Machine-learning estimates, not calculations

{"compound": "monoclinic HfO2", "system": "O-site I with an adjacent O vacancy, q = -1", "method": "ML-HSE06", "migration barrier [eV]": 3.46}
{"compound": "4H-SiC", "system": "Be substituting for C in the first coordination shell of one Ge atom in place of a host C atom", "method": "estimated HSE06", "binding energy (positive if they attract) (Be_C(-1) + Ge_C(0) → Be_C–Ge_C(-1)) [eV]": 0.47}
{"compound": "monoclinic ZrO2", "system": "Al substituting for Zr and Ba on the Zr sublattice on neighbouring sites", "method": "surrogate HSE06", "binding energy, neutral complex from neutral partners [eV]": 1.89}
{"compound": "wurtzite GaN", "space_group": "P63mc", "system": "Li on Ga's site next to Y on Ga's site", "method": "ML-predicted HSE06", "fixed-charge binding energy for Li_Ga(0) + Y_Ga(0) → Li_Ga–Y_Ga(0) [eV]": 0.35}